Surrogate-model predictions

When RuO2(101) on W5Si3(110) is calculated with surrogate r²SCAN+rVV10, the work of separation is 3.68 J/m².
When MgMoN2(0001) on BaAl2O4(0001) is calculated with surrogate r²SCAN+rVV10, the work of separation is 2.55 J/m².
When TmIn3(110) on Mg2Sn(110) is calculated with surrogate r²SCAN+rVV10 (remark: this method failed a lab check: work of separation), the work of separation is 1.52 J/m².
We ran surrogate r²SCAN+rVV10 on YGa2(10-11) on LaZn5(10-10) and found that its work of separation is 2.33 J/m².
When NiMnSb(110) on CoAl(110) is calculated with surrogate r²SCAN+rVV10, the work of separation is 3.64 J/m².
When the Al3Sc(111)/TiO2-terminated BaTiO3(001) interface is calculated with surrogate r²SCAN+rVV10 (remark: this method failed a lab check: a work of adhesion's change between two substrates), the work of separation is 1.81 J/m².
We ran surrogate r²SCAN+rVV10 on I4/mmm VNi3(001) on F-43m BN(100) (remark: this method failed a lab check: work of separation) and found that its work of separation is 4.33 J/m².
When Be(0001) on MnAl(001) is calculated with surrogate r²SCAN+rVV10, the work of separation is 3.73 J/m².
When the CoAl(110)/YF3(111) interface is calculated with surrogate r²SCAN+rVV10 (remark: this method failed a lab check: a work of adhesion's change between two substrates), the work of separation is 0.68 J/m².
We ran surrogate r²SCAN+rVV10 on Ga(001) on NiSb(0001) and found that its work of separation is 2.77 J/m².
We ran surrogate r²SCAN+rVV10 on HfRu(100) on MgGeAs2(110) (remark: this method failed a lab check: work of separation) and found that its work of separation is 3.06 J/m².
When ErMg(111) on RbCl(110) is calculated with surrogate r²SCAN+rVV10 (remark: this method failed a lab check: work of separation), the work of separation is 0.51 J/m².
We ran surrogate r²SCAN+rVV10 on I4/mmm Gd2BiO2(101) on I41/a CaWO4(001) (remark: this method failed a lab check: work of separation) and found that its work of separation is 1.01 J/m².
When the Pt(111)/KBr(110) interface is calculated with surrogate r²SCAN+rVV10 (remark: this method failed a lab check: a work of adhesion's change between two substrates), the work of separation is 0.63 J/m².
We ran surrogate r²SCAN+rVV10 on the Pb(111)/TiB(101) interface (remark: this method has passed no lab check, and failed one on pairs that react) and found that its work of separation is 1.94 J/m².
We ran surrogate r²SCAN+rVV10 on Ta2AlC(0001) on ScTaO4(010) (remark: this method failed a lab check: work of separation) and found that its work of separation is 1.91 J/m².